# Properties predicted by machine learning for possibly hypothetical materials (not first-principles results)

Ba2CaAg3 in P4/mmm
functional: ML-DFT (r2SCAN)
ε_2 at 5 eV excluding the intraband (Drude) term: 3.62

RhPd3Si2 in Pmc21
functional: ML-DFT (r2SCAN)
ε_2 at 5 eV excluding the intraband (Drude) term: 7.96

tetragonal NaLi3Ag2BiSb in P-4m2
functional: ML-DFT (r2SCAN)
ε_2 at 5 eV excluding the intraband (Drude) term: 6.73

CoPt9In2 in P4/mmm
functional: ML-DFT (r2SCAN)
ε_2 at 5 eV excluding the intraband (Drude) term: 6.01

rhombohedral LaCu2In in R-3m
functional: ML-DFT (r2SCAN)
ε_2 at 5 eV excluding the intraband (Drude) term: 7.52

monoclinic CaSiNi6As2P2 in P2_1/c
functional: ML-DFT (r2SCAN)
ε_2 at 5 eV excluding the intraband (Drude) term: 8.37

rhombohedral Sc2Au2Zn15 in R-3m
functional: ML-DFT (r2SCAN)
ε_2 at 5 eV excluding the intraband (Drude) term: 5.81

Al3Ni2PdSn3 in P-62m
functional: ML-DFT (r2SCAN)
ε_2 at 5 eV excluding the intraband (Drude) term: 7.70